Estimated by a model fitted to DFT

Calculations on LaAsTe(001) (Pnma) covered by CaTiO$_{3}$(001) (Pnma) with surrogate r²SCAN+rVV10 yield a work of separation of 0.85 J/m².
Calculations on Bi(0001) on Mo5Si3(101) (W5Si3 structure) with surrogate r²SCAN+rVV10 (remark: this method has passed no lab check, and failed one on pairs that react) yield a work of separation of 1.75 J/m².
Calculations on Fd-3m YRh2(111) on Fm-3m SrSe(100) with surrogate r²SCAN+rVV10 (remark: this method failed a lab check: work of separation) yield a work of separation of 1.42 J/m².
With surrogate r²SCAN+rVV10, we obtain for Zr(10$\bar{1}$0) (P6$_{3}$/mmc) covered by Pt$_{2}$Ge(10$\bar{1}$1) (P$\bar{6}$2m) a work of separation of 4.67 J/m².
Calculations on V$_{2}$C(010) (Pbcn) covered by PtCoO$_{2}$(01$\bar{1}$2) (R$\bar{3}$m) with surrogate r²SCAN+rVV10 yield a work of separation of 3.68 J/m².
With surrogate r²SCAN+rVV10, we obtain for Im-3m Li(110) on P-3m1 MgAl2C2(10-11) (remark: this method failed a lab check: work of separation) a work of separation of 1.36 J/m².
Calculations on P4/mmm FePt(001) on P63/m Nb3S4(10-10) with surrogate r²SCAN+rVV10 yield a work of separation of 2.6 J/m².
Calculations on HfSiS(001) (P4/nmm) covered by HfN(100) (Fm$\bar{3}$m) with surrogate r²SCAN+rVV10 yield a work of separation of 1.42 J/m².
Calculations on Co$_{2}$FeAl(111) (Fm$\bar{3}$m) covered by SrPd$_{5}$(10$\bar{1}$0) (P6/mmm) with surrogate r²SCAN+rVV10 yield a work of separation of 3.74 J/m².
Calculations on P-3m1 ZrSe2(0001) on P-3m1 Tm2O2S(0001) with surrogate r²SCAN+rVV10 yield a work of separation of 0.46 J/m².
With surrogate r²SCAN+rVV10, we obtain for Ti$_{2}$C(100) (Fd$\bar{3}$m) covered by Y$_{2}$C$_{3}$(100) (I$\bar{4}$3d) a work of separation of 2.37 J/m².
Calculations on Pm-3m HoTl(110) on F-43m TiPtGe(110) with surrogate r²SCAN+rVV10 (remark: this method failed a lab check: work of separation) yield a work of separation of 2.78 J/m².
With surrogate r²SCAN+rVV10, we obtain for HfSi(110) (Pnma) covered by VH$_{2}$(111) (Fm$\bar{3}$m) a work of separation of 1.99 J/m².
With surrogate r²SCAN+rVV10, we obtain for I41md NbAs(103) on Pm-3m TmMg(110) a work of separation of 2.67 J/m².
With surrogate r²SCAN+rVV10, we obtain for KYS$_{2}$(10$\bar{1}$4) (R$\bar{3}$m) covered by BaCu$_{4}$S$_{3}$(011) (Cmcm) a work of separation of 0.85 J/m².
Calculations on Cr(110) deposited on B-terminated aluminium diboride-structured TaB$_{2}$(0001) with surrogate r²SCAN+rVV10 (remark: this method has passed no lab check, and failed one on pairs that react) yield a work of separation of 4.65 J/m².